These calculated values have been blurred a little, so none is exact

Crystal, Symmetry, Case, Functional, Remark, Result
ZnS, #216, "Na hopping between interstitial positions, zinc-blende, 1+ charge state", approximate HSE, -, migration barrier for 3D percolation 0.94 eV
ZnSe, #216, "Cl–vacancy pair moving on the Se sublattice, zinc-blende, 3+ charge state", approximate r²SCAN, "The guest and the vacancy have formal charges of one sign, so they may repel, and be kept together only by the definition", migration barrier for 3D percolation 1.34 eV
Ni, #225, "Si–vacancy pair moving on the Ni sublattice, fcc", approximate r²SCAN, -, migration barrier for 3D percolation 1.51 eV
SnO₂, #136, "W hopping between interstitial positions, rutile, 3+ charge state, unpaired electrons: 1", approximate r²SCAN, "r2SCAN's barrier changed by +0.36 eV from the smaller supercell to the larger, so it may not be converged in the cell's size; In r2SCAN, at the lowest form, a mostly filled level lies 0.40 eV above the host's conduction edge, so with that method's gap the defect may not hold this charge there", migration barrier within the (0 0 1) plane 1.56 eV
TiO₂, #141, "C–vacancy pair moving on the O sublattice, anatase, neutral charge state", approximate HSE, -, migration barrier along [0 1 0] 2.56 eV
Rh, #225, "Cr–vacancy pair moving on the Rh sublattice, fcc", approximate r²SCAN, -, migration barrier for 3D percolation 1.44 eV
CaF₂, #225, "Li–vacancy pair moving on the Ca sublattice, fluorite-type, 3- charge state", approximate r²SCAN, "The guest and the vacancy have formal charges of one sign, so they may repel, and be kept together only by the definition", migration barrier for 3D percolation 2.11 eV
CdTe, #216, "Ca hopping between interstitial positions, zinc-blende, 2+ charge state", approximate r²SCAN, -, migration barrier for 3D percolation 1.36 eV
GeO₂, #136, "Hf hopping between interstitial positions, rutile, 4+ charge state", approximate r²SCAN, "In r2SCAN a form with the displaced host atom further from the guest, or the host further rearranged, lies up to 0.7 eV below the lowest compact form", migration barrier along [0 0 1] 1.91 eV
ZnTe, #216, "Se–vacancy pair moving on the Te sublattice, zinc-blende, 2+ charge state", approximate HSE, -, migration barrier for 3D percolation 1.83 eV